Surrogate-model predictions for known or invented materials (not first-principles results)

Task: estimate the ML-r2SCAN on a learned potential's paths result for hydrogen vacancy diffusion in C37H28O4 [I-4] (ion charge: 2, path: the easiest).
Answer: migration barrier 0.82 eV

Task: estimate the ML-r2SCAN on a learned potential's paths result for nitrogen vacancy diffusion in V3AsN [Cmcm] (path: the easiest).
Answer: migration barrier 2.11 eV

Task: estimate the ML-r2SCAN on a learned potential's paths result for Co migration by the vacancy mechanism in CoPTe [P213] (charge: 3, path: the easiest).
Answer: migration barrier 2.63 eV

Task: estimate the ML-r2SCAN on a learned potential's paths result for phosphorus hopping between interstitial positions in ordered GaAs0.75P0.25 [P-43m] (path: the easiest).
Answer: migration barrier 0.87 eV